* amorphous Si–B–Al–O–N (30.9 at.% Si, 2.9 at.% B, 2.9 at.% Al, 48.7 at.% O and 14.6 at.% N): ML-r2SCAN with HSE06's shift (remark: a learned potential made the glass; this method failed a lab check) estimated E_Tauc 5.77 eV
* rhombohedral Ba3LaInS6 (R-3c, no. 167): ML-r2SCAN+rVV10 shear modulus 28.9 GPa